(Sr,Y)Ox-inserted amorphous SiO₂/HfO₂ (inserted cations: 50% Sr, 50% Y); ML-r2SCAN meta-GGA (remark: a learned potential made the glass; this method failed a lab check; the HfO2 is largely crystalline); threshold shift -0.839 V
(Nb,In)Ox-inserted amorphous SiO₂/HfO₂ (inserted cations: 75% Nb, 25% In); ML-r2SCAN meta-GGA (remark: a learned potential made the glass; this method failed a lab check; the HfO2 is largely crystalline); threshold shift -0.177 V
(Ho,Al)Ox-inserted amorphous SiO₂/HfO₂ (inserted cations: 75% Ho, 25% Al); ML-r2SCAN meta-GGA (remark: a learned potential made the glass; this method failed a lab check; the HfO2 is largely crystalline); threshold shift -0.263 V
amorphous SiO₂/HfO₂ gate stack with 10.9×10¹⁴ cations/cm² in its 50% Ti–50% Sr oxide dipole layer; ML-r2SCAN meta-GGA (remark: a learned potential made the glass; this method failed a lab check; the HfO2 is largely crystalline); threshold shift -0.638 V
(P,Yb)Ox-inserted amorphous SiO₂/HfO₂ (inserted cations: 50% P, 50% Yb); ML-r2SCAN meta-GGA (remark: a learned potential made the glass; this method failed a lab check; the HfO2 is largely crystalline); threshold shift -0.230 V
amorphous SiO2/HfO2 with an oxide layer of 75% Mg and 25% Gd; ML-r2SCAN meta-GGA (remark: a learned potential made the glass; this method failed a lab check; the HfO2 is largely crystalline); threshold shift -0.375 V
amorphous SiO2/HfO2 with an oxide layer of 75% Sn and 25% P; ML-r2SCAN meta-GGA (remark: a learned potential made the glass; this method failed a lab check; the HfO2 is largely crystalline); threshold shift -0.159 V
(Ge,C)Ox-inserted amorphous SiO₂/HfO₂ (inserted cations: 75% Ge, 25% C); ML-r2SCAN meta-GGA (remark: a learned potential made the glass; this method failed a lab check; the HfO2 is largely crystalline); threshold shift -0.186 V
amorphous SiO₂/HfO₂ gate stack with 10.9×10¹⁴ cations/cm² in its 50% Mg–50% Zr oxide dipole layer; ML-r2SCAN meta-GGA (remark: a learned potential made the glass; this method failed a lab check; the HfO2 is largely crystalline); threshold shift -0.186 V
(Mg,Rb)Ox-inserted amorphous SiO₂/HfO₂ (inserted cations: 75% Mg, 25% Rb); ML-r2SCAN meta-GGA (remark: a learned potential made the glass; this method failed a lab check; the HfO2 is largely crystalline); threshold shift -0.859 V
amorphous SiO2/HfO2 with an oxide layer of 50% Ga and 50% Sm; ML-r2SCAN meta-GGA (remark: a learned potential made the glass; this method failed a lab check; the HfO2 is largely crystalline); threshold shift -0.249 V
(Pm,Nb)Ox-inserted amorphous SiO₂/HfO₂ (inserted cations: 75% Pm, 25% Nb); ML-r2SCAN meta-GGA (remark: a learned potential made the glass; this method failed a lab check; the HfO2 is largely crystalline); threshold shift -0.404 V
(Be,Mg)Ox-inserted amorphous SiO₂/HfO₂ (inserted cations: 50% Be, 50% Mg); ML-r2SCAN meta-GGA (remark: a learned potential made the glass; this method failed a lab check; the HfO2 is largely crystalline); threshold shift -0.148 V
amorphous SiO2/HfO2 with an oxide layer of 50% Dy and 50% U; ML-r2SCAN meta-GGA (remark: a learned potential made the glass; this method failed a lab check; the HfO2 is largely crystalline); threshold shift -0.189 V
(Ca,Zr)Ox-inserted amorphous SiO₂/HfO₂ (inserted cations: 75% Ca, 25% Zr); ML-r2SCAN meta-GGA (remark: a learned potential made the glass; this method failed a lab check; the HfO2 is largely crystalline); threshold shift -0.691 V
amorphous SiO2/HfO2 with an oxide layer of 75% Pb and 25% Ga; ML-r2SCAN meta-GGA (remark: a learned potential made the glass; this method failed a lab check; the HfO2 is largely crystalline); threshold shift -0.769 V
(Ra,La)Ox-inserted amorphous SiO₂/HfO₂ (inserted cations: 75% Ra, 25% La); ML-r2SCAN meta-GGA (remark: a learned potential made the glass; this method failed a lab check; the HfO2 is largely crystalline); threshold shift -1.025 V
(Pr,Sn)Ox-inserted amorphous SiO₂/HfO₂ (inserted cations: 75% Pr, 25% Sn); ML-r2SCAN meta-GGA (remark: a learned potential made the glass; this method failed a lab check; the HfO2 is largely crystalline); threshold shift -0.490 V
(Ti,Ca)Ox-inserted amorphous SiO₂/HfO₂ (inserted cations: 75% Ti, 25% Ca); ML-r2SCAN meta-GGA (remark: a learned potential made the glass; this method failed a lab check; the HfO2 is largely crystalline); threshold shift -0.266 V
amorphous SiO2/HfO2 with an oxide layer of 75% Ge and 25% Pr; ML-r2SCAN meta-GGA (remark: a learned potential made the glass; this method failed a lab check; the HfO2 is largely crystalline); threshold shift -0.215 V
(Pb,Mo)Ox-inserted amorphous SiO₂/HfO₂ (inserted cations: 75% Pb, 25% Mo); ML-r2SCAN meta-GGA (remark: a learned potential made the glass; this method failed a lab check; the HfO2 is largely crystalline); threshold shift -0.751 V
amorphous SiO₂/HfO₂ with a dipole layer of Po oxide (3.6×10¹⁴ cations/cm²); ML-r2SCAN meta-GGA (remark: a learned potential made the glass; this method failed a lab check; the HfO2 is largely crystalline); threshold shift -0.844 V
(Ga,Pm)Ox-inserted amorphous SiO₂/HfO₂ (inserted cations: 75% Ga, 25% Pm); ML-r2SCAN meta-GGA (remark: a learned potential made the glass; this method failed a lab check; the HfO2 is largely crystalline); threshold shift -0.101 V
(U,Ga)Ox-inserted amorphous SiO₂/HfO₂ (inserted cations: 75% U, 25% Ga); ML-r2SCAN meta-GGA (remark: a learned potential made the glass; this method failed a lab check; the HfO2 is largely crystalline); threshold shift -0.130 V